Machine-learning estimates, not calculations

{"compound": "zinc blende gallium monoarsenide", "space_group": "F-43m", "system": "nitrogen–sodium defect pair (N_{i}–Na_{i})", "method": "ML-estimated HSE06", "complex binding energy for Fermi level in the middle of the gap (energy released on pairing) [eV]": 0.79}
{"compound": "diamond cubic Si", "space_group": "Fd-3m", "system": "vacancy of Si next to interstitial Na", "method": "ML-HSE06", "complex binding energy for neutral pair from neutral constituents (energy released on pairing) [eV]": 1.45}
{"compound": "m-hafnium(IV) oxide", "system": "carbon–indium defect pair (C_{Hf}–In_{Hf})", "method": "ML-predicted HSE06", "complex binding energy for C_{Hf}^{•} + In_{Hf}′ → (C_{Hf}-In_{Hf})^{×} (energy released on pairing) [eV]": 0.75}
{"compound": "diamond-cubic Ge", "space_group": "Fd-3m", "system": "interstitial Li next to interstitial O", "method": "ML-HSE06", "complex binding energy for Fermi level in the middle of the gap (energy released on pairing) [eV]": 0.38}
{"compound": "zinc-blende ZnS", "space_group": "F-43m", "system": "Sn on Zn's site next to interstitial Cu", "method": "estimated HSE06", "complex binding energy for Fermi level at the conduction band minimum (energy released on pairing) [eV]": 0.73}
{"compound": "sinoite (disilicon dinitride oxide)", "system": "vacancy–hydrogen defect pair (V_{O}–H_{i})", "method": "estimated HSE06", "complex binding energy for V_{O}^{×} + H_{i}′ → (V_{O}-H_{i})′ (energy released on pairing) [eV]": 0.91}
{"compound": "2H-WS2", "space_group": "P63/mmc", "system": "Mn on W's site next to Zr on W's site", "method": "surrogate HSE06", "complex binding energy for neutral pair from neutral constituents (energy released on pairing) [eV]": 0.88}
{"compound": "sphalerite zinc monoselenide", "system": "carbon–vacancy defect pair (C_{Zn}–V_{Zn})", "method": "ML-estimated HSE06", "complex binding energy for Fermi level at the conduction band minimum (energy released on pairing) [eV]": 0}
{"compound": "C", "space_group": "Fd-3m", "system": "Mg on C's site next to Sc on C's site", "method": "ML-estimated HSE06", "complex binding energy for neutral pair from neutral constituents (energy released on pairing) [eV]": 6.42}
{"compound": "cubic cadmium(II) telluride", "system": "arsenic–molybdenum defect pair (As_{Cd}–Mo_{Cd})", "method": "ML-estimated HSE06", "complex binding energy for Fermi level at the valence band maximum (energy released on pairing) [eV]": -0.11}
{"compound": "α-aluminum(III) oxide", "space_group": "R-3c", "system": "carbon–tin defect pair (C_{O}–Sn_{Al})", "method": "ML-estimated HSE06", "complex binding energy for Fermi level at the conduction band minimum (energy released on pairing) [eV]": 0.07}
{"compound": "β-trisilicon tetranitride", "system": "titanium–carbon defect pair (Ti_{Si}–C_{i})", "method": "surrogate HSE06", "complex binding energy for neutral pair from neutral constituents (energy released on pairing) [eV]": 0.83}
{"compound": "c-boron nitride", "system": "magnesium–potassium defect pair (Mg_{B}–K_{i})", "method": "estimated HSE06", "complex binding energy for Mg_{B}′ + K_{i}^{•} → (Mg_{B}-K_{i})^{×} (energy released on pairing) [eV]": 1.2}
{"compound": "molybdenite (moly disulfide)", "space_group": "P6_3/mmc", "system": "vacancy–cobalt defect pair (V_{S}–Co_{i})", "method": "estimated HSE06", "complex binding energy for Fermi level at the conduction band minimum (energy released on pairing) [eV]": 1.61}
{"compound": "α-gallium mononitride", "system": "lithium–manganese defect pair (Li_{i}–Mn_{i})", "method": "surrogate HSE06", "complex binding energy for Li_{i}^{•} + Mn_{i}^{•••} → (Li_{i}-Mn_{i})^{••••} (energy released on pairing) [eV]": -1.13}
{"compound": "rhombohedral lanthanum aluminium oxide", "space_group": "R-3c", "system": "vacancy–lithium defect pair (V_{O}–Li_{i})", "method": "estimated HSE06", "complex binding energy for V_{O}^{×} + Li_{i}^{•} → (V_{O}-Li_{i})^{•} (energy released on pairing) [eV]": 0.77}
{"compound": "cubic yttrium sesquioxide", "system": "silicon–nickel defect pair (Si_{Y}–Ni_{i})", "method": "surrogate HSE06", "complex binding energy for neutral pair from neutral constituents (energy released on pairing) [eV]": 1.27}
{"compound": "ordered Hf0.5Zr0.5O2", "space_group": "Pc", "system": "aluminum–vacancy defect pair (Al_{Hf}–V_{Hf}), an ordered alloy", "method": "surrogate HSE06", "complex binding energy for Fermi level in the middle of the gap (energy released on pairing) [eV]": 0.07}
{"compound": "4H-carborundum", "system": "scandium–oxygen defect pair (Sc_{Si}–O_{i})", "method": "surrogate HSE06", "complex binding energy for neutral pair from neutral constituents (energy released on pairing) [eV]": 1.33}
{"compound": "alpha-quartz silicon(IV) oxide", "system": "hydrogen interstitial next to the vanadium interstitial", "method": "ML-estimated HSE06", "complex binding energy for H_{i}^{•} + vanadium_{i}^{×} → (H_{i}-vanadium_{i})^{•} (energy released on pairing) [eV]": 2.64}
{"compound": "rutile GeO2", "space_group": "P42/mnm", "system": "Sb on Ge's site next to interstitial Fe", "method": "ML-predicted HSE06", "complex binding energy for Fermi level at the conduction band minimum (energy released on pairing) [eV]": 0.16}
{"compound": "monoclinic zirconium(IV) oxide", "space_group": "P2_1/c", "system": "titanium–manganese defect pair (Ti_{Zr}–Mn_{i})", "method": "ML-predicted HSE06", "complex binding energy for Ti_{Zr}^{×} + Mn_{i}^{••••} → (Ti_{Zr}-Mn_{i})^{••••} (energy released on pairing) [eV]": 0.52}
{"compound": "zinc blende indium monophosphide", "space_group": "F-43m", "system": "germanium–titanium defect pair (Ge_{In}–Ti_{In})", "method": "ML-HSE06", "complex binding energy for Ge_{In}^{•} + Ti_{In}^{×} → (Ge_{In}-Ti_{In})^{•} (energy released on pairing) [eV]": -0.03}